Approximate values from a learned model for known or invented materials

ML-DFT (r2SCAN) run on BeAl3Sb3Se (space group Pmn21), (010) surface finished: valence band maximum below the vacuum level = 5.0 eV
ML-DFT (r2SCAN) run on GeSiS4 (space group I-4), (103) facet finished: valence band maximum below the vacuum level = 6.2 eV
ML-r2SCAN+rVV10 run on K2Y2NpSe6 (space group C2/m), (20-3) surface finished: valence band maximum below the vacuum level = 4.7 eV
ML-DFT (r2SCAN) run on NaLaO2 (space group R-3m), (10-14) facet finished: valence band maximum below the vacuum level = 4.1 eV
ML-DFT (r2SCAN) run on Al6TlGaSe6O6 (space group P2_1), (001) facet finished: valence band maximum below the vacuum level = 6.3 eV
ML-r2SCAN+rVV10 run on Rb2Hg3Ti2S8 (space group P2_1/c), (001) facet finished: valence band maximum below the vacuum level = 5.4 eV
ML-r2SCAN+rVV10 run on Mg3SSe2 (space group P-3m1), (0001) facet finished: valence band maximum below the vacuum level = 6.1 eV
ML-DFT (r2SCAN) run on Ga2SiO5 (space group Pnnm), (110) facet finished: valence band maximum below the vacuum level = 7.9 eV
ML-DFT (r2SCAN) run on Li6InN3 (space group Cc), (010) facet finished: valence band maximum below the vacuum level = 3.4 eV
ML-r2SCAN+rVV10 run on Hg3CdTe4 (space group P-43m), (100) surface finished: valence band maximum below the vacuum level = 5.3 eV
ML-DFT (r2SCAN) run on NdHgAcGeTe2 (space group R-3m), (10-17) facet (remark: 4f levels left out) finished: valence band maximum below the vacuum level = 4.4 eV
ML-DFT (r2SCAN) run on GeTi2O6 (space group P-31m), (10-11) facet finished: valence band maximum below the vacuum level = 7.7 eV